# Surrogate-model predictions for materials that may not exist

When a crystalline Ti3WC4 electrode on ZrO2 is calculated with ML-r2SCAN (remark: a learned potential made the glass; this method failed a lab check), the EWF is 4.13 eV.

We ran ML-r2SCAN on a largely disordered NbPt electrode on Al2O3 (remark: a learned potential made the glass; this method failed a lab check) and found that its EWF is 4.41 eV.